Compound  Space group  System  Theory  Result
Tl4OBr2  P2_1/m, monoclinic  -  ML-r2SCAN+rVV10  mean electron effective mass 0.39 m_e
Sr4OBr6  P63mc  Sr migration by the interstitial mechanism, charge: 2, path: the easiest  ML-r2SCAN+rVV10 on a learned potential's paths  migration barrier 1.26 eV